| compound | space group | case | functional | remark | result |
|---|---|---|---|---|---|
| YTa4S8 | #64 | (010)-oriented surface | ML-PBEsol | - | vacuum work function 2.86 eV |
| non-crystalline Ge8Sb60Te18Se14 (at.%) | - | - | ML-r²SCAN+rVV10 | a learned potential made the glass | formation energy per atom 0.04 eV/atom |
| RbVO2(SeO4)·3H2O | #4 | - | ML-HSE06 | - | estimated bandgap energy 4.74 eV |
| CaIn2Bi2 | #166 | - | ML-r²SCAN+rVV10 | - | E_form -0.44 eV/atom |
| non-crystalline (Ta2O5)0.626(SiO2)0.195(TiO2)0.179 | - | - | ML-r2SCAN | a learned potential made the glass | ε(0) 16.7 |
| Sr2Mg3Pt2 | #12 | - | ML-r2SCAN | - | modulus of rigidity 25.0 GPa |
| Sr4ZnBiSbBr4 | #2 | - | ML-r²SCAN+rVV10 | - | electron band mass 0.41 m₀ |
| Ba3Tb2O6 | P42/mnm | neutral O vacancy, O-rich | ML-r2SCAN | - | energy of formation 6.27 eV |
| ZrGa4SiTe5S5 | #44 | - | ML-HSE06 | - | estimated bandgap energy 1.43 eV |
| MgAlAsSe | Imma | As on Se's site | ML-r²SCAN+rVV10 with HSE06 band edges | further charges may be stable | (0/-1) charge transition level above the VBM 0.76 eV |
| monolayer MoSe2 on Mo(111) | - | - | ML-r²SCAN+rVV10 with HSE06 band edges | this method failed a lab check | electron injection barrier 0.74 eV |
| non-crystalline (Al2O3)0.299(HfO2)0.506(SiO2)0.195 | - | - | ML-r²SCAN+rVV10 | a learned potential made the glass | mass density (ρ) 5.84 g/cc |